Machine-learning estimates for possibly hypothetical materials:

Ga2PtSiS6 (P-4) by ML-r2SCAN+rVV10 -> isotropic average of the lattice thermal conductivity tensor at room temperature without isotopic disorder (phonon Boltzmann equation, r2SCAN meta-GGA) 9.3 W m-1 K-1